Properties predicted by machine learning for possibly hypothetical materials (not calculations)

Within ML-r2SCAN meta-GGA, monoclinic strontium calcium lead sulfide (SrCa2PbS4) (Cm, no. 8) is found to have a high-frequency dielectric constant ε∞ (r2SCAN) of 5.8.

monoclinic strontium gallium phosphide (Sr3Ga2P4) (C2/c, no. 15) was studied in ML-HSE06 hybrid DFT, where its electronic contribution to the dielectric constant equals 7.9.

Within ML-r2SCAN meta-GGA, tetragonal potassium platinum hydride (KPtH3) (I4/mmm, no. 139) is found to have a high-frequency dielectric constant ε∞ (r2SCAN) of 5.0.

Within ML-HSE06 hybrid DFT, tetragonal Zn2Sn3B6O9 (P4/nmm, no. 129) is found to have an electronic contribution to the dielectric constant of 5.1.

Within ML-r2SCAN0, monoclinic Ba(BrO3)2·H2O (P21/c, no. 14) is found to have an electronic contribution to the dielectric constant of 2.7.

monoclinic Ag2InBTe4 (P21, no. 4) was studied in ML-r2SCANh, where its electronic contribution to the dielectric constant equals 9.

Within ML-HSE06 hybrid DFT, monoclinic HoFeSiGe6O11 (P21, no. 4) is found to have an electronic contribution to the dielectric constant of 4.2.

Within ML-r2SCAN and r2SCAN+rVV10, trigonal MgGe2S2 (P-3m1, no. 164) is found to have an electronic contribution to the dielectric constant of 9.

Within ML-HSE06 hybrid DFT, tetragonal lanthanum protactinium sulfide (LaPaS4) (I41/amd, no. 141) is found to have an electronic contribution to the dielectric constant of 8.

Within ML-r2SCAN meta-GGA, orthorhombic Ba2MgBi2 intermetallic (Ibam, no. 72) is found to have a high-frequency dielectric constant ε∞ (r2SCAN) of 10.

cubic Si33C31 (P-43m, no. 215) was studied in ML-r2SCAN meta-GGA, where its electronic contribution to the dielectric constant equals 6.9.

BHSe (I4cm) was studied in ML-r2SCAN meta-GGA, where its high-frequency dielectric constant ε∞ (r2SCAN) equals 4.9.

Within ML-r2SCAN meta-GGA, monoclinic rubidium gold oxide (RbAuO2) (P21/c, no. 14) is found to have a high-frequency dielectric constant ε∞ (r2SCAN) of 4.1.

Within ML-r2SCAN meta-GGA, orthorhombic barium gallium lutetium oxide (BaGa2Lu2O7) (Cmcm, no. 63) is found to have an electronic contribution to the dielectric constant of 3.8.

SrPbTi2S6 (P21/m) was studied in ML-r2SCAN meta-GGA, where its high-frequency dielectric constant ε∞ (r2SCAN) equals 12.

hexagonal Cd2SiSnP4 (P63mc, no. 186) was studied in ML-r2SCAN meta-GGA, where its electronic contribution to the dielectric constant equals 10.

FrRbZrF6 (P-62m) was studied in ML-HSE06 hybrid DFT, where its electronic contribution to the dielectric constant equals 2.1.

trigonal PtAs2S4O16 (P3, no. 143) was studied in ML-r2SCAN and r2SCAN+rVV10, where its electronic contribution to the dielectric constant equals 3.1.

monoclinic sodium titanium chloride (Na3TiCl6) (P21/c, no. 14) was studied in ML-HSE06 hybrid DFT, where its electronic contribution to the dielectric constant equals 2.8.

monoclinic K2NHS2O7 (P21/c, no. 14) was studied in ML-PBEsol+U, where its electronic contribution to the dielectric constant equals 2.3.

Within ML-r2SCAN meta-GGA, orthorhombic KPu(PO4)2 (P21212, no. 18) is found to have an electronic contribution to the dielectric constant of 3.3.

Within ML-r2SCAN meta-GGA, monoclinic calcium scandium sulfide (Ca3Sc2S6) (C2/c, no. 15) is found to have an electronic contribution to the dielectric constant of 5.7.

Within ML-HSE06 hybrid DFT, monoclinic cesium thallium antimonide (Cs3TlSb2) (C2/m, no. 12) is found to have an electronic contribution to the dielectric constant of 6.5.

Within ML-r2SCAN and HSE06, triclinic C16H9MnO6 (P-1, no. 2) is found to have an electronic contribution to the dielectric constant of 3.1.

monoclinic Y2(CN2)3 (C2/m, no. 12) was studied in ML-HSE06 hybrid DFT, where its electronic contribution to the dielectric constant equals 4.1.

orthorhombic rhodium uranium oxide (Rh2UO6) (Pbcn, no. 60) was studied in ML-r2SCAN+U and HSE06, where its electronic contribution to the dielectric constant equals 7.6.

tetragonal iron chromium tungsten oxide (FeCrWO6) (P42nm, no. 102) was studied in ML-HSE06 hybrid DFT, where its electronic contribution to the dielectric constant equals 5.8.

tetragonal Ti2Ni2AlBi intermetallic (I-42d, no. 122) was studied in ML-r2SCAN meta-GGA, where its electronic contribution to the dielectric constant equals 24.

Within ML-r2SCAN meta-GGA, tetragonal tantalum beryllium vanadium nitride (TaBe4VN6) (P42/mnm, no. 136) is found to have a high-frequency dielectric constant ε∞ (r2SCAN) of 6.9.

BaGdNb2O3N3 (P1) was studied in ML-HSE06 hybrid DFT, where its electronic contribution to the dielectric constant equals 6.5.

Sn2TeSe (Pna21) was studied in ML-r2SCANh, where its electronic contribution to the dielectric constant equals 17.

SrCa3AlNiS8 (P-1) was studied in ML-r2SCAN and HSE06, where its electronic contribution to the dielectric constant equals 5.8.